{"compound": "BeZnGe2As4", "space_group": "I-4", "system": "at 300 K", "method": "ML-r2SCAN", "median mean free path Λ of thermal energy carriers [nm]": 273}
{"compound": "SFeAlO4", "space_group": "Imma", "system": "at 300 K", "method": "ML-r²SCAN+U", "median mean free path Λ of thermal energy carriers [nm]": 47}
{"compound": "Pu(O2)(As2O6)", "space_group": "Cmce", "system": "at 300 K", "method": "ML-r²SCAN+rVV10", "median mean free path Λ of thermal energy carriers [nm]": 17.9}
{"compound": "Sr2NiCoSi4O12", "space_group": "C2", "system": "at 300 K", "method": "ML-r²SCAN+U", "median mean free path Λ of thermal energy carriers [nm]": 29.8}
{"compound": "Sr2ScGaO5", "space_group": "Imma", "system": "at 300 K", "method": "ML-r2SCAN", "median mean free path Λ of thermal energy carriers [nm]": 15.1}
{"compound": "AgCu2SbSe4", "space_group": "I-42m", "system": "at 300 K", "method": "ML-r2SCAN", "median mean free path Λ of thermal energy carriers [nm]": 28.9}
{"compound": "Sr2ZnMoO6", "space_group": "P2_1/c", "system": "at 300 K", "method": "ML-r2SCAN", "median mean free path Λ of thermal energy carriers [nm]": 4.8}
{"compound": "ZnFePt8Br14F19", "space_group": "C2", "system": "at 300 K", "method": "ML-r2SCAN", "median mean free path Λ of thermal energy carriers [nm]": 21.3}
{"compound": "CsNa2P11", "space_group": "I-4m2", "system": "at 300 K", "method": "ML-r2SCAN", "median mean free path Λ of thermal energy carriers [nm]": 8.3}
{"compound": "hexagonal gadolinium indate", "system": "at 300 K", "method": "ML-r2SCAN", "median mean free path Λ of thermal energy carriers [nm]": 146}
{"compound": "RuSn3S8", "space_group": "R-3m", "system": "at 300 K", "method": "ML-r²SCAN+rVV10", "median mean free path Λ of thermal energy carriers [nm]": 81}
{"compound": "EuMg3GeN4", "space_group": "Cm", "system": "at 300 K", "method": "ML-r2SCAN", "median mean free path Λ of thermal energy carriers [nm]": 49}
{"compound": "spessartine (Mn3Al2Si3O12)", "system": "at 300 K", "method": "ML-r²SCAN+U", "median mean free path Λ of thermal energy carriers [nm]": 13.3}
{"compound": "magnesium germanide (Mg2Ge)", "space_group": "Fm-3m", "system": "at 300 K", "method": "ML-r2SCAN", "median mean free path Λ of thermal energy carriers [nm]": 21.5}
{"compound": "Y4MnN5", "space_group": "Cmcm", "system": "at 300 K", "method": "ML-r2SCAN", "median mean free path Λ of thermal energy carriers [nm]": 52}
{"compound": "Li7TaO6", "space_group": "R3", "system": "at 300 K", "method": "ML-r2SCAN", "median mean free path Λ of thermal energy carriers [nm]": 30.2}